Estimated by a model fitted to DFT

- CdTe, interstitial Ge (Ge_i) diffusion, q=+4: ML-predicted r²SCAN migration barrier 1.21 eV
- 3C-SiC in F-43m, interstitial As (As_i) diffusion, q=+3: surrogate HSE06 migration barrier 3.46 eV
- anatase TiO2 in I4_1/amd, P–vacancy pair moving on the Ti sublattice, q=-3: ML-predicted r²SCAN migration barrier 3.2 eV
- ordered zinc blende Si0.5Ge0.5 in F-43m, interstitial Co (Co_i) diffusion, q=-1: surrogate HSE06 migration barrier 0.57 eV
- orthorhombic Si2N2O in Cmc2_1, Cl–vacancy pair moving on the N sublattice, q=+3: surrogate HSE06 migration barrier 4.6 eV
- cuprite Cu2O in Pn-3m, interstitial vanadium diffusion, q=+3: surrogate r²SCAN migration barrier 0.8 eV
- C in Fd-3m, Pd migration by the interstitial mechanism, diamond-cubic, charge +1: surrogate r²SCAN migration barrier 2.14 eV
- ZnTe, interstitial La (La_i) diffusion, q=+3: ML-predicted HSE06 migration barrier 1.29 eV
- fluorite-type CaF2 in Fm-3m, interstitial Ta (Ta_i) diffusion, q=+3: estimated r²SCAN migration barrier 2.44 eV
- ordered ferroelectric Hf0.5Zr0.5O2 in Pc, interstitial Cu (Cu_i) diffusion, q=+2: ML-estimated r²SCAN migration barrier 1.68 eV
- tetragonal ZrO2 in P4_2/nmc, interstitial Pd (Pd_i) diffusion, q=+2: estimated r²SCAN migration barrier 2.19 eV
- β-Ga2O3 in C2/m, As–vacancy pair moving on the Ga sublattice, q=-1: ML-r²SCAN migration barrier 3.13 eV
- GaP, interstitial Zr (Zr_i) diffusion, q=+1: ML-estimated r²SCAN migration barrier 1.85 eV
- garnet Y3Al5O12 in Ia-3d, interstitial Ru (Ru_i) diffusion, q=+2: surrogate r²SCAN migration barrier 1.45 eV
- α-quartz GeO2 in P3_121, interstitial Mn (Mn_i) diffusion, q=+1: ML-estimated r²SCAN migration barrier 0.3 eV
- bixbyite Y2O3 in Ia-3, Se–vacancy pair moving on the O sublattice, q=+2: estimated HSE06 migration barrier 2.1 eV
- bixbyite Sc2O3 in Ia-3, interstitial Pd (Pd_i) diffusion, q=0: surrogate r²SCAN migration barrier 0.99 eV
- θ-Al2O3 in C2/m, interstitial Ru (Ru_i) diffusion, q=+3: ML-r²SCAN migration barrier 1.19 eV
- GaSb, interstitial W (W_i) diffusion, q=0: ML-r²SCAN migration barrier 1 eV
- ZnSe in F-43m, Hf migration by the vacancy mechanism, zinc-blende, on Zn's site, paired with a vacancy of Zn, charge 0: ML-estimated r²SCAN migration barrier 1.58 eV
- Ni, F–vacancy pair moving on the Ni sublattice: surrogate r²SCAN migration barrier 0.98 eV
- tetragonal SrTiO3 in I4/mcm, interstitial Ni (Ni_i) diffusion, q=0: surrogate r²SCAN migration barrier 1.22 eV
- ZnO, Si–vacancy pair moving on the O sublattice, q=+2: ML-r²SCAN migration barrier 2.02 eV
- rhombohedral LaAlO3 in R-3c, interstitial Fe (Fe_i) diffusion, q=+2: surrogate HSE06 migration barrier 2.03 eV
- hexagonal La2O3 in P-3m1, interstitial Y (Y_i) diffusion, q=+3: ML-predicted r²SCAN migration barrier 1.59 eV
- WSe2 in P63/mmc, Pt migration by the interstitial mechanism, bulk 2H, charge 0: ML-estimated HSE06 migration barrier 1.05 eV
- GaAs, interstitial Hf (Hf_i) diffusion, q=+1: ML-predicted HSE06 migration barrier 2.06 eV
- β-Si3N4 in P6_3/m, interstitial Te (Te_i) diffusion, q=+2: surrogate r²SCAN migration barrier 0.24 eV
- α-quartz SiO2 in P3_221, interstitial B (B_i) diffusion, q=0: ML-estimated r²SCAN migration barrier 2.08 eV
- MgO in Fm-3m, Co migration by the interstitial mechanism, rock-salt, charge +2: ML-r²SCAN migration barrier 0.59 eV
- TiSi2 in Fddd, N migration by the vacancy mechanism, C54, on Ti's site, paired with a vacancy of Ti: ML-r²SCAN migration barrier 3.92 eV
- Pt, Hf–vacancy pair moving on the Pt sublattice: estimated r²SCAN migration barrier 1.59 eV